Surrogate-model predictions for materials that may not exist:

When MnZnF6 in R-3 is calculated with ML-r²SCAN+U, with HSE06's ε∞, the static permittivity is 6.52.